Estimates for ideal, clean interfaces

Crystal & Theory & Remark & W_sep [J m⁻²] \\
\hline
Hf (0001) bonded to N-terminated ε-Fe2N-type Ta2N (0001) & ML-predicted r2SCAN+rVV10 & this method has passed no lab check, and failed one on pairs that react & 5.42 \\
film of rhombohedral Pd20Te7 (01-12) on tetragonal CuInSe2 (110) & ML-predicted r2SCAN+rVV10 & this method failed a lab check: work of separation & 1.02 \\
film of hexagonal Si3N4 (10-10) on tetragonal InGaP2 (100) [zincblende (110)] & ML-predicted r2SCAN+rVV10 & - & 1.12 \\
film of face-centered cubic Ag (111) on δ-UO3 (100) & ML-predicted r2SCAN+rVV10 & this method failed a lab check: work of separation & 0.75 \\
film of Pu2C3-type Y2C3 (100) on tetragonal Ba2Nb5O9 (001) & ML-predicted r2SCAN+rVV10 & - & 1.9 \\
Fm-3m Ir(111) on Fm-3m ScAs(100) & ML-predicted r2SCAN+rVV10 & - & 2.84 \\
Fdd2 Ag2O3(010) on F-43m NbFeSb(110) & ML-predicted r2SCAN+rVV10 & - & 6.31 \\
Fm-3m Ag(111) on C2/m TaAs2(20-1) & ML-predicted r2SCAN+rVV10 & - & 1.78 \\
I4/mmm Hf3Te2(001) on R-3m BaGeF6(10-10) & ML-predicted r2SCAN+rVV10 & this method failed a lab check: work of separation & 0.21 \\
Na (110) bonded to In2O3 (01−12) (corundum type) & ML-predicted r2SCAN+rVV10 & this method failed a lab check: a work of adhesion's change between two substrates & 1.32 \\
film of body-centered tetragonal In (110) on orthorhombic ScSi (111) & ML-predicted r2SCAN+rVV10 & - & 1.39 \\
Ce (111) bonded to SrO-terminated cubic perovskite-type SrTiO3 (001) & ML-predicted r2SCAN+rVV10 & this method failed a lab check: a work of adhesion's change between two substrates & 1.56 \\
film of orthorhombic CaAg (010) on tetragonal Th2N2Te (103) & ML-predicted r2SCAN+rVV10 & this method failed a lab check: work of separation & 1.07 \\
film of hexagonal NbN (10-10) on cubic LiI (100) & ML-predicted r2SCAN+rVV10 & this method failed a lab check: work of separation & 0.39 \\
Ni (001) bonded to molybdenum disilicide-type WSi2 (001) & ML-predicted r2SCAN+rVV10 & this method has passed no lab check, and failed one on pairs that react & 4.93 \\
W (110) bonded to baryte-type BaSO4 (100) & ML-predicted r2SCAN+rVV10 & this method failed a lab check: a work of adhesion's change between two substrates & 0.74 \\
film of L21 Co2MnSn (111) on orthorhombic BaSiO3 (001) & ML-predicted r2SCAN+rVV10 & this method failed a lab check: work of separation & 1.08 \\
film of tetragonal FePd (001) on orthorhombic Ru2Si (100) & ML-predicted r2SCAN+rVV10 & - & 5.77 \\
film of NaCl-type LuN (100) on orthorhombic CaTiO3 (010) & ML-predicted r2SCAN+rVV10 & - & 1.46 \\
Im-3m Mo(100) on P-4m2 Ga2AsP(001) [zincblende (100)] & ML-predicted r2SCAN+rVV10 & this method failed a lab check: work of separation & 3.02 \\
Fd-3m PrMg2(111) on I4/mmm Ca4P2O(001) & ML-predicted r2SCAN+rVV10 & this method failed a lab check: work of separation & 1.07 \\
film of hexagonal Cr2AlC (0001) on orthorhombic NiSi (001) & ML-predicted r2SCAN+rVV10 & - & 4.45 \\
film of tetragonal Ca4As2O (001) on half-Heusler YPtSb (110) & ML-predicted r2SCAN+rVV10 & - & 1.06 \\
Al(001) on ZrO2(111) (baddeleyite structure) & ML-predicted r2SCAN+rVV10 & this method failed a lab check: a work of adhesion's change between two substrates & 1.07 \\
film of orthorhombic Fe3Al2Si4 (010) on trigonal PtSe2 (0001) & ML-predicted r2SCAN+rVV10 & - & 1.3 \\
film of hcp Lu (0001) on cubic CdS (100) & ML-predicted r2SCAN+rVV10 & this method failed a lab check: work of separation & 2.74 \\
film of trigonal TiTe2 (0001) on orthorhombic GeSe (100) & ML-predicted r2SCAN+rVV10 & this method failed a lab check: work of separation & 0.34 \\
film of orthorhombic ScGe (010) on cubic TiIr3 (110) & ML-predicted r2SCAN+rVV10 & - & 4.61 \\
Ir (001) bonded to MnP-type PdSi (111) & ML-predicted r2SCAN+rVV10 & this method has passed no lab check, and failed one on pairs that react & 4.66 \\
film of monoclinic Hf2Te (100) on fcc Cu (100) & ML-predicted r2SCAN+rVV10 & - & 2.3 \\
film of α-W (110) on orthorhombic SrSi6N8 (110) & ML-predicted r2SCAN+rVV10 & this method failed a lab check: work of separation & 3.73 \\
film of kagome CoSn (10-10) on orthorhombic SrSn (111) & ML-predicted r2SCAN+rVV10 & - & 1.64 \\